Machine-learning estimates, not calculations

At the ML-HSE06 hybrid DFT level, Li on Hf's site next to Zr on Hf's site in monoclinic HfO2 in P21/c shows a pairing energy (> 0 is attractive) for neutral defects of 0.06 eV.